| formula | symmetry | case | theory | result |
|---|---|---|---|---|
| monoclinic neodymium telluride (NdTe$_2$) | P2$_1$/c | at 300 K | ML-r2SCAN+rVV10 | isotopically pure lattice thermal conductivity 2.1 W/m·K |
| hexagonal La1 Lu1 Ni2 O5 Sr1 | P$\bar{6}$m2 | - | ML-HSE06 | electronic part of the relative permittivity (ε$_{el}$) 4.9 |